Surrogate-model predictions for materials that may not exist (not simulated directly):

According to an ML model of a dielectric-dependent hybrid + SOC, the SrHf<sub>0.75</sub>Zr<sub>0.25</sub>O<sub>3</sub>/Ba<sub>0.5</sub>Sr<sub>0.5</sub>Hf<sub>0.75</sub>Sn<sub>0.25</sub>O<sub>3</sub> heterojunction, strained to PbZrO<sub>3</sub> (001) (remark: this method failed a lab check) has a conduction band offset (second layer relative to the first layer) of 0.11 eV.